These calculated values have been blurred a little, so none is exact.

For Nb(110)/monolayer WSSe (Se side down), approximate r2SCAN+rVV10 gives the work of adhesion W_adh for rigid separation as about 1.2 J/m².
Here the work of adhesion W_adh for rigid separation for monolayer SnO on Bi(0001) is given by approximate r2SCAN+rVV10 as 0.1 J/m².
If approximate r2SCAN+rVV10 is used for Pb(100)/monolayer WS2, the resulting work of adhesion W_adh for rigid separation is about 1.1 J/m².
The approximate r2SCAN+rVV10 prediction for the work of adhesion W_adh for rigid separation of Pt3Sn(111)/monolayer ZrS2 is about 1.2 J/m².
